Machine-learning estimates, not calculations

Formula  Theory  Remark  Result
FeP$_{2}$ (010) with a Tc (0001) overlayer  ML-r2SCAN+rVV10  this method failed a lab check: work of separation  ideal work of separation (W$_{sep}$) 4.6 J m-2
NiS (11-20) with a HfC (100) overlayer  ML-r2SCAN+rVV10  -  ideal work of separation (W$_{sep}$) 1.9 J m-2
NaAlF$_{4}$ (010) with a MoP (10-11) overlayer  ML-r2SCAN+rVV10  this method failed a lab check: work of separation  ideal work of separation (W$_{sep}$) 0.3 J m-2
Co$_{2}$AlSi$_{2}$ (01-11) with a MoSi$_{2}$ (110) overlayer  ML-r2SCAN+rVV10  -  ideal work of separation (W$_{sep}$) 3.1 J m-2
Pb (111) coating on Sr-ended SrSnO$_{3}$ (010) (orthorhombic perovskite type)  ML-r2SCAN+rVV10  this method failed a lab check: a work of adhesion's change between two substrates  separation work 0.6 J m-2
I4/mmm Pr2O2Te(103) on R-3m KYS2(10-14)  ML-r2SCAN+rVV10  -  ideal work of separation (W$_{sep}$) 1 J m-2
Fe (110) coating on MgAl$_{2}$O$_{4}$ (001) (spinel type)  ML-r2SCAN+rVV10  this method failed a lab check: a work of adhesion's change between two substrates  separation work 1.1 J m-2
Al (110) with a ThNi$_{2}$ (10-10) overlayer  ML-r2SCAN+rVV10  -  ideal work of separation (W$_{sep}$) 4.5 J m-2
NiTe$_{2}$ (0001) with a CoSi$_{2}$ (111) overlayer  ML-r2SCAN+rVV10  -  ideal work of separation (W$_{sep}$) 1.4 J m-2
WB$_{2}$ (10-12) with an AlTi$_{4}$N$_{3}$ (0001) overlayer  ML-r2SCAN+rVV10  -  ideal work of separation (W$_{sep}$) 5.1 J m-2
Sb$_{2}$Te (0001) with a ScPt$_{3}$ (111) overlayer  ML-r2SCAN+rVV10  -  ideal work of separation (W$_{sep}$) 1.8 J m-2
AlInN$_{2}$ (100) [wurtzite (11-20)] with a Pt$_{2}$Si (112) overlayer  ML-r2SCAN+rVV10  this method failed a lab check: work of separation  ideal work of separation (W$_{sep}$) 2.3 J m-2
Hf$_{3}$Al$_{3}$C$_{5}$ (0001) with a Re (0001) overlayer  ML-r2SCAN+rVV10  -  ideal work of separation (W$_{sep}$) 3.7 J m-2
TiTe$_{2}$ (0001) with a Fe$_{2}$B (211) overlayer  ML-r2SCAN+rVV10  -  ideal work of separation (W$_{sep}$) 1 J m-2
Ce (111) coating on Si-ended W$_{5}$Si$_{3}$ (110) (W5Si3 type)  ML-r2SCAN+rVV10  this method has passed no lab check, and failed one on pairs that react  separation work 3 J m-2
Os (10-11) with a Pd$_{7}$Se$_{4}$ (010) overlayer  ML-r2SCAN+rVV10  -  ideal work of separation (W$_{sep}$) 3.3 J m-2